Learned estimates of DFT results for possibly hypothetical materials (not calculations):

ML-r2SCAN+rVV10 run on tetragonal TiH2(101) with a cubic LaRh2(110) overlayer (remark: this method failed a lab check) finished: work of separation = 2.68 J/m²
ML-HSE06 with spin–orbit coupling run on interface of ZnS0.3125Se0.5Te0.1875 with Ge, (110) orientation, at the in-plane lattice constant of Ge (remark: this method failed a lab check) finished: ΔE_v (ZnS0.3125Se0.5Te0.1875 relative to Ge) = -1.33 eV
ML-r²SCAN run on Ru5FeCa24O36 (P-3, No. 147) finished: K_0 = 122 GPa
ML-r2SCAN+rVV10 run on Sb2B3N3TeI (P321, No. 150) finished: electron effective mass m* = 0.40 m₀